Machine-learning estimates, not calculations

[estimated r²SCAN+rVV10] rhombohedral GeTe(11-20)/Li3NbO4(110): separation work = 0.53 J/m2
[estimated r²SCAN+rVV10] Au(100)/SnWO4(010) (remark: this method failed a lab check: work of separation): separation work = 0.86 J/m2
[estimated r²SCAN+rVV10] NbB2(10-11)/WC(10-11): separation work = 3.62 J/m2
[estimated r²SCAN+rVV10] R-3c Al6Ge5(10-11) on P63/mmc K3As(0001): separation work = 1.03 J/m2
[estimated r²SCAN+rVV10] Fd-3m YIr2(110) on P42/mnm MoO2(100): separation work = 2.7 J/m2
[estimated r²SCAN+rVV10] interface between Sc(0001) and V-terminated V3Si(111) (A15 structure) (remark: this method has passed no lab check, and failed one on pairs that react): ideal work of separation (W_sep) = 3.63 J/m2
[estimated r²SCAN+rVV10] NbTe2(20-1)/SrN2O6(111) (remark: this method failed a lab check: work of separation): separation work = 0.23 J/m2
[estimated r²SCAN+rVV10] Im-3m Nb(110) on I-42m Cu2ZnGeS4(001) (remark: this method failed a lab check: work of separation): separation work = 2.99 J/m2